AgAlGeO4 (space group P4/mmm) was studied in ML-r2SCAN+rVV10, where its effective mass of electrons along the crystallographic c axis equals 0.4 m_0.
Cu2 Ga2 O7 Zr1 (space group P3m1) was studied in ML-DFT (r2SCAN), where its effective mass of electrons along the crystallographic c axis equals 11 m_0.